All values below are estimates from a machine-learned model of what the named method would give, not calculations or measurements. Some random noise has been added.

For the 1NN complex of the Ta_Ga substitutional defect with S occupying one P site in zinc-blende GaP, the neutral-pair binding energy (positive when the pair is more stable than its separate neutral parts) at the ML-estimated HSE06 level of theory is 0.6 eV.
Property: pairwise binding energy; system: the Ba_In substitutional defect next to an interstitial Nb atom in InGaZnO4 (remark: all defects neutral); ML-estimated HSE06 value: 3.4 eV.
Modelling the Se_O substitutional defect in the first coordination shell of a single Zn interstitial in bixbyite In2O3 with ML-estimated HSE06, one finds that the association energy (energy released on pairing, with all species neutral) is about 0.4 eV.
Checked the ML-estimated HSE06 defect-pair binding energy for the Si_S substitutional defect and Ag substituting for Zn on neighbouring sites in zinc-blende ZnS (remark: all defects neutral) and got 1.31 eV.
The short answer is that the ML-estimated HSE06 defect-pair binding energy (all species neutral, positive for attraction) for one Cl atom in place of a host O atom adjacent to interstitial Na in Si2N2O is 0.3 eV.
What does ML-estimated HSE06 give for the defect-pair binding energy of substitutional vanadium on the B site and an interstitial Mn atom side by side in zinc-blende BAs (remark: all defects neutral)? 1.6 eV.
